At the ML-r2SCAN level, La5Si6Ni10P4 [No. 129] shows a shear modulus G of 60 GPa.
According to ML-r2SCAN, the K–Sb exchange defect in KSbAs2O8 [No. 148] (charge: 0) has an energy cost of swapping two nearby atoms of 6.57 eV.
At the ML-HSE06 level, CuIn2AsSe2S [No. 148] shows an estimated VBM–CBM gap of 1.06 eV.
According to ML-r²SCAN+rVV10 with HSE06 band edges, the La2O3(0001)–W(110) interface has an electron injection barrier of 1.45 eV.
According to ML-r²SCAN with HSE06 band edges, the Dy_Zn defect in Zn2Cu2Ca3As4 [No. 164] (remark: further charges may be stable; 4f levels left out) has a (0/+) charge transition level above the VBM of 0.56 eV.
At the ML-RPBE level, a (130)-oriented surface of Sc2ZnO4 [No. 63] shows a *OOH adsorption energy ΔE from RPBE of 4.19 eV.
At the ML-r2SCAN level, YLi17K7As7Se31 [No. 9] shows an estimated VBM–CBM gap of 1.44 eV.
According to ML-DD-RSH-CAM, the K_Ba defect in BaZn2P2O8 [No. 14] (remark: further charges may be stable) has a (-/0) charge transition level above the VBM of 2.45 eV.
According to ML-r2SCAN, Cu4Se3Br [No. 31] has an E_f of -0.24 eV per atom.
At the ML-r²SCAN+rVV10 level, Hf0.42Al0.41Nb0.17Ox glass (remark: a learned potential made the glass) shows an elastic modulus (E) of 140 GPa.
According to ML-r²SCAN with HSE06 band edges, the O_S defect in silicon disulfide [No. 122] (remark: further charges may be stable) has a (0/+) charge transition level above the VBM of 0.13 eV.
At the ML-r²SCAN+rVV10 with HSE06 band edges level, the ZrSiO4(100)–V(110) interface shows an electron injection barrier of 1.76 eV.